Throughout this document, values are a machine-learned model's estimates of what the named functional would produce, not calculations or measurements. Some random noise has been added.

Modelling the Co_i defect sitting between the Ti2Cu3 (relaxed from COD 1525232) film and the Si(001) surface (remark: an idealized interface) with ML-r2SCAN meta-GGA, one finds that the interface segregation energy is -3.91 eV.
Q: What is the ML-r2SCAN meta-GGA dopant segregation energy (positive if the dopant prefers the semiconductor interior to every interface site) for a single lithium interstitial at the interface between Ta and Si(110) (remark: an idealized interface)? A: -0.4 eV.
For one tantalum atom in an interstitial position at the interface between Be and Ge(111) (remark: an idealized interface), the segregation energy at the ML-r2SCAN meta-GGA level of theory is -1.6 eV.
The entry for the tin-on-Si substitution placed at the Zn-on-Si(001) interface (remark: an idealized interface) records the ML-r2SCAN meta-GGA solute segregation energy (energy with the dopant at its preferred interface site less that with it in the semiconductor) as -0.4 eV.
